Q: What does ML-r²SCAN+rVV10 shifted to the HSE06 gap give for orthorhombic Na2ZrO3 (space group Cmcm)?
A: The long-wavelength limit of the optical refractive index n_∞ is 1.73.

Q: What does ML-r2SCAN give for monoclinic Cs3AlTiS4 (space group P21/m)?
A: The r2SCAN gap without SOC is 1.08 eV.

Task: estimate the ML-r2SCAN result for orthorhombic Au3RhGa (space group Cmcm).
Answer: hyperbolic window width 0.000 eV

Q: What does ML-r2SCAN give for monoclinic Ca8Rh4B (space group C2/m)?
A: The maximum phonon wavenumber is 576 cm-1.

Task: estimate the ML-r²SCAN+rVV10 result for non-crystalline (SnO2)0.58(TiO2)0.22(WO3)0.2 (remark: a learned potential made the glass).
Answer: mean cation coordination number 5.65

Task: estimate the ML-r2SCAN result for monoclinic Ti3Hf2NbC6 (space group C2/m).
Answer: unscreened free-electron (Drude) plasma energy 4.73 eV

Task: estimate the ML-r²SCAN+SOC result for triclinic KLuBeSe3 (space group P-1).
Answer: valence-band spin-splitting strength α_v 0.0000 eV Å

Task: estimate the ML-r2SCAN result for monoclinic LaGa (space group Pm).
Answer: sound velocity v_T (shear mode) 2.03 km s⁻¹